Surrogate-model predictions

[ML-estimated HSE06] alpha-Al2O3 in R-3c, interstitial Li as a nearest neighbour of a single Al atom replacing O (remark: shallow levels aren't counted): (+1/0) level measured from the valence band maximum = 4.21 eV
[ML-HSE06] wurtzite AlN, B on Al's site next to P on Al's site (remark: shallow levels aren't counted): transition level above valence band (+2/0) = 3.73 eV
[ML-estimated HSE06] ferroelectric orthorhombic HfO2, La on Hf's site next to Lu on Hf's site (remark: shallow levels aren't counted): transition level above valence band (+2/+1) = 0.42 eV